rhombohedral ScV2Ru3 (0001) surface (R3m, No. 160) by ML-r2SCAN -> work function 3.1 eV
tetragonal TiNb2Sn2 (111) surface (P4/mbm, No. 127) by ML-r2SCAN -> work function 4.3 eV
rhombohedral Rb4Zn2Ga3Cu4 (0001) surface (R32, No. 155) by ML-r2SCAN -> work function 1.8 eV
tetragonal MgAl7Co9NiPt (101) surface (I-42m, No. 121) by ML-r2SCAN -> work function 4.2 eV